Estimates, from a fitted model

For each compound: ML-estimated refractive index n; ML-estimated Debye temperature [kelvin]; ML-estimated thermal conductivity κ [W/(cm K)]; ML-estimated high-frequency dielectric constant
LaSrBO$_{4}$, 1.8, 402, 0.023, 3.54
Ca$_{3}$Ba$_{2}$Si$_{3}$O$_{11}$, 1.7, 460, 0.020, 3.05
lanthanum silver oxide LaAgO$_{2}$ (I-42d), 2.1, 248, 0.042, 4.26
Mo$_{6}$Ta$_{6}$KBrO$_{36}$, 2.1, 306, 0.025, 4.15
MnGeP$_{2}$H$_{8}$F$_{10}$, 1.4, 292, 0.014, 2.17
Na$_{0.75}$K$_{2.25}$Li$_{3}$Al$_{2}$F$_{12}$, 1.4, 446, 0.019, 1.83
RhNa$_{2}$H$_{4}$BrO$_{4}$, 1.7, 311, 0.017, 2.98
SrH2TbClO3, 1.8, 342, 0.020, 3.36